Approximate values from a learned model for known or invented materials (not first-principles results)

[ML-HSE06 + spin-orbit coupling] In0.125Al0.875As0.5625Sb0.4375/In0.875Al0.125As0.125P0.875 on InP(110) (remark: this method failed a lab check): CBO (In0.875Al0.125As0.125P0.875 − In0.125Al0.875As0.5625Sb0.4375) = -0.51 eV
[ML-r2SCAN+U] Ca2RhVO6 in P21/c: ε(0) = 62.7